Estimated by a model fitted to DFT

ML-estimated r²SCAN run on zirconium oxide (P2₁/c), Zr-vacancy-assisted migration of Zr-site Be, monoclinic, q = -6 finished: migration barrier = 1.88 eV
ML-predicted HSE run on IGZO (P2/m), Sb–Mg defect pair (Sb_{In}–Mg_{Zn}), ordered alloy finished: binding energy (positive if they attract) (Mg_Zn(0) + Sb_In(+2) → Mg_Zn–Sb_In(+2)) = 0 eV
estimated HSE run on monoclinic HfO2 (P21/c), Cd on Hf's site next to Sr on Hf's site (remark: shallow levels aren't counted) finished: transition level above valence band (-2/-4) = 2.13 eV
ML-predicted HSE run on θ-aluminium oxide (C2/m), H–As defect pair (Hᵢ–As_{Al}) (remark: shallow levels aren't counted) finished: transition level below conduction band (-1/-3) = 0.19 eV